Surrogate-model predictions for real and hypothetical materials (not first-principles results).

Mn$_6$Ga$_3$Co$_2$CuO$_{18}$ (No. 63) by ML-r²SCAN+U and HSE06 -> ε(0) 12.6
CaBe$_4$Cd$_3$Te$_8$ (No. 46) by ML-r²SCAN and r²SCAN+rVV10 -> ε(0) 9.9
Li$_2$InBSe$_4$ (No. 82) by ML-r²SCANh -> ε(0) 8.1
KGd$_2$CuSe$_4$ (No. 63) by ML-r²SCAN+rVV10 and PBEsol -> ε(0) 15.7
ZrSn$_7$S$_{16}$ (No. 71) by ML-HSE06 -> ε(0) 15.3
Sc3Si6N11 (P4bm) by ML-r2SCAN -> ε(0) 12.7
PbSiSe$_3$ (No. 12) by ML-r²SCAN and r²SCAN+rVV10 -> ε(0) 22.6
HfSn2F8 (Ia-3) by ML-r²SCAN and r²SCAN+rVV10 -> ε(0) 15.3
Sr$_3$Zn$_3$Ga$_6$S$_{17}$ (No. 7) by ML-r2SCAN -> ε(0) 12.6
GdAsO4 (I41/a) by ML-r²SCANh -> ε(0) 12.6
ScTaO4 (Pnc2) by ML-r2SCAN -> ε(0) 24.9
SrNiP$_2$O$_7$ (No. 1) by ML-PBEsol+U -> ε(0) 8.6
BaAg$_2$SiSSe$_3$ (No. 1) by ML-r²SCAN and r²SCAN+rVV10 -> ε(0) 11.7
KRbSnH$_3$F$_3$ (No. 99) by ML-r2SCAN -> ε(0) 7.4
Ba$_3$Cu$_3$NiHg$_2$F$_{18}$ (No. 8) by ML-r²SCAN+U and HSE06 -> ε(0) 10.6
Ba$_3$GeS$_4$ (No. 25) by ML-r2SCAN -> ε(0) 21.9
Sb2O3 (P42/ncm) by ML-r²SCAN+D4 -> ε(0) 15.2
LaAlP$_2$ (No. 15) by ML-HSE06 -> ε(0) 22.3
SrLa$_2$TiMn$_2$MoO$_{11}$ (No. 7) by ML-r²SCAN+U -> ε(0) 42.4
BaAg$_2$SiTe$_3$S (No. 1) by ML-r²SCAN and r²SCAN+rVV10 -> ε(0) 13.2
Co(CH4P2S)2(SCP)2 (P21) by ML-r²SCAN+rVV10 and HSE06 -> ε(0) 5.40
KBeHg$_2$TeP$_7$ (No. 82) by ML-r²SCANh -> ε(0) 14.5
Pa$_3$Cu$_3$Sn$_2$Pb$_6$S$_{17}$ (No. 36) by ML-r2SCAN -> ε(0) 39.4
PbIBr (Pnma) by ML-r²SCAN and r²SCAN+rVV10 -> ε(0) 43.9